ML-r²SCAN+rVV10 predicts that the VTe2/ML BiOI junction has a unrelaxed work of separation of 0.23 J/m².
ML-r²SCAN+rVV10 predicts that InMg2AgS4 [I-42m] has a mean lattice thermal conductivity with one isotope of each element at 300 K by the Boltzmann equation in r2SCAN of 2.95 W/(m K).
ML-hybrid DFT (HSE06) gives Hf on N's site in BaCaHf4SiN8 [P21] (remark: further charges may be stable) a transition level above valence band (+1/0) of 2.13 eV.
ML-r²SCAN+U predicts that Be3HfGe2Te3O18 [P-3m1] has an electron effective mass of 0.43 electron masses.
ML-r²SCAN+rVV10 predicts that a-(Bi0.9Y0.1)2O3 (remark: a learned potential made the glass) has a density of 8.05 g/cm³.
ML-DFT (r2SCAN) gives GaMgV6 [Pm-3] a plasma frequency of 2.14 eV.
ML-r²SCAN+rVV10 with HSE06 band edges gives Pm-3n Nb3Te(110) on Cm AlGa3N4(010) [wurtzite (11-20)] (remark: this method failed a lab check) an electron barrier of 1.43 eV.
ML-DFT (r2SCAN) gives Pu3PaCs2O12 [P-1] an electron effective mass of 5.0 electron masses.
an ML model of a learned potential predicts that amorphous Eu24Ga4Te72 has a density of 5.36 g/cm³.
ML-DFT (r2SCAN) predicts that ScPd on CdS(10-10) has an interface energy of -1.02 J/m².
ML-hybrid DFT (HSE06) gives MoIn6O12 [R-3] a formation energy of -1.67 eV per atom.
ML-r²SCAN+U predicts that Tb2NiMnO6 [P21/c] has an electron effective mass of 2.15 electron masses.
ML-r²SCAN+rVV10 with HSE06 band edges gives RuAl(110) on a Si3N4(0001) (α-silicon nitride type) substrate an electron barrier of 3.99 eV.
ML-r²SCANh gives AlMn2O6 [Cmc21] a static dielectric constant of 15.7.
ML-HSE06+SOC gives In0.625Al0.375As/MgSe on InP(001) (remark: this method failed a lab check) an electron barrier from the first layer into the second of 0.62 eV.
an ML model of a learned potential predicts that a-Si-Al-Ta-O (cation ratio Si:Al:Ta = 71:19:10) has a density of 2.75 g/cm³.